Estimated by a model fitted to DFT

cubic BN, cadmium in place of one boron atom paired with iron in place of one boron atom
functional: ML-predicted HSE06
defect-pair binding energy for Cd_B(-1) + Fe_B(-1) → Cd_B–Fe_B(-2): -0.49 eV

fluorite CaF2, C on F's site next to Y on Ca's site
functional: estimated HSE06
stabilization energy of the pair in C_F(+3) + Y_Ca(+1) → C_F–Y_Ca(+4): -1.01 eV

wurtzite GaN (space group P63mc), nearest-neighbor pair of interstitial Ni and a vacancy on the N site
functional: ML-estimated HSE06
binding energy of the neutral pair: 1.54 eV

beta-Ga2O3, nearest-neighbor pair of a nitrogen atom at an interstitial site and zinc in place of one gallium atom
functional: ML-estimated HSE06
pair binding energy (Zn_Ga(-1) + N_i(0) → Zn_Ga–N_i(-1)): 0.16 eV

periclase (MgO), Ga occupying one Mg site and the Be interstitial on neighbouring sites
functional: ML-HSE06
binding energy when E_F lies at the valence band's top: -0.74 eV

wurtzite ZnO, interstitial Fe next to interstitial N
functional: ML-estimated HSE06
neutral binding energy: 2.02 eV

β-Si3N4, B on Si's site next to Sn on Si's site
functional: ML-HSE06
pair binding energy (B_Si(-1) + Sn_Si(0) → B_Si–Sn_Si(-1)): 0.23 eV

4H-SiC, N_i defect adjacent to Zn substituting for Si
functional: surrogate HSE06
binding energy with pair and constituents neutral: 2.58 eV

monoclinic ZrO2, Ba on Zr's site next to Y on Zr's site
functional: ML-HSE06
binding energy at E_F = the host's own trapped hole's level: 0.28 eV

diamond-cubic Ge (space group Fd-3m), nearest-neighbour configuration of the Mn_Ge substitutional defect and Mg on the Ge sublattice
functional: ML-estimated HSE06
binding energy in the neutral charge state: 1.09 eV

HfZrO4 (space group Pc), B on Zr's site next to W on Hf's site, an ordered alloy
functional: ML-HSE06
reaction energy gain for B_Zr(-1) + W_Hf(+2) → B_Zr–W_Hf(+1): 1.01 eV

α-Al2O3, F interstitial and the O_i defect side by side
functional: ML-predicted HSE06
binding energy (positive if they attract) (Fermi level at the valence band's top): 0.31 eV

bulk 2H-WS2, Cl on the S sublattice immediately neighbouring Sn at a site normally held by W
functional: ML-HSE06
binding energy (positive if they attract) (Cl_S(+1) + Sn_W(-2) → Cl_S–Sn_W(-1)): 1.45 eV

InGaZnO4 (space group P2/m), B-on-Zn substitution adjacent to the Zn-on-Ga substitution, an ordered alloy
functional: ML-estimated HSE06
binding energy (positive if they attract) (B_Zn(+1) + Zn_Ga(-1) → B_Zn–Zn_Ga(0)): 0.52 eV

quartz (SiO2) (space group P3221), single Sr atom replacing Si as a nearest neighbour of the Sn_Si substitutional defect
functional: estimated HSE06
binding energy (positive if they attract) (Fermi level at the valence band's top): 0.53 eV

zinc-blende InP, one Al atom in place of a host In atom paired with one Ga atom in place of a host P atom at nearest-neighbour distance
functional: surrogate HSE06
energy released by the reaction Al_In(0) + Ga_P(0) → Al_In–Ga_P(0): 0.22 eV

silicon, As_Si-Mn_i complex
functional: estimated HSE06
binding energy (positive if they attract) (As_Si(+1) + Mn_i(+1) → As_Si–Mn_i(+2)): -0.3 eV

monoclinic HfO2 (space group P21/c), S on O's site next to interstitial vanadium (V, which isn't a vacancy)
functional: ML-estimated HSE06
binding energy (positive if they attract) (S_O(0) + vanadium_i(0) → S_O–vanadium_i(0)): 0.5 eV

hexagonal La2O3 (space group P-3m1), N_O-Si_O pair
functional: surrogate HSE06
complex binding energy for total charge +7: 0.8 eV

cubic Y2O3 (space group Ia-3), As atom occupying an O site paired with a Zn_Y substitution
functional: ML-predicted HSE06
energy lowering upon pairing, As_O(+5) + Zn_Y(+1) → As_O–Zn_Y(+6): 2.32 eV

zinc-blende CdTe, Cl occupying one Te site paired with I at a site normally held by Te at nearest-neighbour distance
functional: ML-estimated HSE06
binding energy with pair and constituents neutral: -0.13 eV

tetragonal SrTiO3, nearest-neighbour configuration of F at a site normally held by O and the Co_i defect
functional: ML-estimated HSE06
binding energy associated with F_O(+1) + Co_i(+2) → F_O–Co_i(+3): -0.16 eV

C (space group Fd-3m), interstitial N in the first coordination shell of an interstitial C atom
functional: ML-predicted HSE06
binding energy (positive if they attract) (C_i(0) + N_i(-1) → C_i–N_i(-1)): 4.53 eV

bixbyite In2O3, Al_In-Na_In pair
functional: ML-predicted HSE06
binding energy (positive if they attract) (Al_In(0) + Na_In(0) → Al_In–Na_In(0)): 0.57 eV